Surrogate-model predictions for materials that may not exist:

Crystal  Method  Interface energy [J/m^2]
InAlP2(110) with a Hf2Ga overlayer  ML-r2SCAN meta-GGA  0.01